Properties predicted by machine learning for real and hypothetical materials (not simulated directly)

Calculations on SrGa3Co2 intermetallic in P6/mmm with ML-r2SCAN yield a plasma frequency of 2.48 eV.
With ML-r2SCAN, we obtain for amorphous SiO2/HfO2 with an oxide layer of 50% Nb and 50% Tb (remark: a learned potential made the glass; this method failed a lab check; the HfO2 is largely crystalline) a threshold shift of -0.189 V.
With ML-r2SCAN, we obtain for AuGa2Al5LaBa5 (0001) in R-3m a work function of 2.16 eV.
With ML-r2SCAN+rVV10, we obtain for amorphous Al51Ta28Si21 oxynitride with 40% N (remark: a learned potential made the glass) a Young's modulus of 158 GPa.
Calculations on amorphous Si0.48Y0.36Ta0.16O1.358N0.361 with ML-HSE06 (remark: a learned potential made the glass) yield an estimated gap with tail states of 4.16 eV.
With ML-r2SCAN, we obtain for Y3ZnGa2 in Immm a plasma frequency of 2.87 eV.
With ML-r2SCAN+rVV10, we obtain for Ba4As2Se (0 1 0) in Cc a surface energy of 0.72 J/m2.
With ML-r2SCAN on a learned potential's paths, we obtain for N migration by the vacancy mechanism in La2YWO3N3 in P21 (charge: 3, path: the easiest) a migration barrier of 1.43 eV.